ML estimates (not calculations):

cubic Xe (111)/orthorhombic BaSiO3 (001) by ML-r2SCAN+rVV10 with HSE06 band edges -> VBO (Xe relative to BaSiO3) -1.64 eV
C24H16Cu4N30 [P-1, no. 2], Vac_N×, in the nitrogen-rich limit by ML-r²SCAN -> defect formation energy 0.35 eV
YZrRe3Os [P-6m2], neutral Y vacancy, Y-rich by ML-r²SCAN -> defect formation energy 4.41 eV
ZnV2O6 [P42/mnm] by ML-r²SCAN -> isotope-pure κ_ph at T = 300 K, averaged over directions (BTE, r2SCAN) 3.2 W/m·K
Al3 O20 P6 Rb1 [C2221, no. 20] by ML-r²SCAN -> ε_s 5.48
Br1 H3 Mn2 [P-3m1, no. 164] by ML-r2SCAN and HSE06 -> ε_s 10.6
(001) In1 Sb3 Se6 surface [P21/m, no. 11], from the bulk band edges by ML-HSE -> ionisation energy 5.53 eV
(001) Bi2 Ho1 Pd2 surface [P4/nmm, no. 129] by ML-r²SCAN -> workfunction 4.08 eV
Nb5N4 [P1], (1-10) surface by ML-r²SCAN -> workfunction 3.26 eV
In3Mg/amorphous SiO2 by ML-r²SCAN (remark: a learned potential made the glass; this method failed a lab check) -> effective metal work function 3.69 eV
melt-quenched amorphous zirconium scandium oxynitride (Zr0.96Sc0.04O1.011N0.646) by ML-r2SCAN with HSE06's shift (remark: a learned potential made the glass; this method failed a lab check) -> predicted Tauc optical gap 3.17 eV
a-Si60B32W8 by ML-r²SCAN (remark: a learned potential made the glass) -> energy of formation ΔE_f 0.28 eV/atom